Machine-learning estimates, not calculations

- alpha-GaN, B_Ga substitution paired with an extra, interstitial O atom: surrogate HSE06 energy lowering upon pairing, B_Ga(0) + O_i(+1) → B_Ga–O_i(+1) 1.16 eV
- alpha-quartz SiO2, 1NN complex of substitutional Li on the Si site with the Li-on-Si substitution: ML-estimated HSE06 binding energy of the pair in charge state -2 2.65 eV
- zinc-blende SiGe in F-43m, As on the Si sublattice as a nearest neighbour of As occupying one Ge site, an ordered alloy: ML-estimated HSE06 binding energy for As_Ge(+1) + As_Si(+1) → As_Ge–As_Si(+2) -0.57 eV
- HfZrO4 in Pc, complex of arsenic on the zirconium site and carbon in place of one oxygen atom, an ordered alloy: ML-HSE06 binding energy (positive if they attract) (As_Zr(-1) + C_O(-2) → As_Zr–C_O(-3)) 0.58 eV
- bulk 2H-MoS2, substitutional Ti on the Mo site and Ta occupying one Mo site side by side: ML-estimated HSE06 (remark: shallow levels aren't counted) ε(-2/-3) measured down from the conduction band edge 0.3 eV
- rutile SnO2 in P42/mnm, nearest-neighbor pair of a Ni atom at an interstitial site and As substituting for Sn: estimated HSE06 binding energy (positive if they attract) (As_Sn(+1) + Ni_i(0) → As_Sn–Ni_i(+1)) 0.83 eV
- cuprite Cu2O, +1 state of Zr atom at an interstitial site: estimated r2SCAN migration barrier 0.9 eV
- β-Ga2O3 in C2/m, complex of Si in place of one O atom and an extra, interstitial K atom: ML-predicted HSE06 binding energy (positive if they attract) (Si_O(-2) + K_i(+1) → Si_O–K_i(-1)) 1.1 eV